1. Mg12Se2S21 [P3]: ML-r2SCAN mean lattice thermal conductivity with one isotope of each element at 300 K by the Boltzmann equation in r2SCAN 1.71 W/(m K)
2. Cu alloyed with Ti (T = 800 K): ML-r2SCAN free energy of segregation to grain boundaries -0.42 eV
3. Sr3In2P4 [C2/c], Sn on In's site, in the growth that favours it most: ML-r²SCAN with HSE06 band edges (remark: further charges may be stable) formation energy with Fermi level in mid gap 0.49 eV
4. C₃Ga₂Ru₄Y₂Zn [C2/c]: ML-r2SCAN formation energy -0.41 eV per atom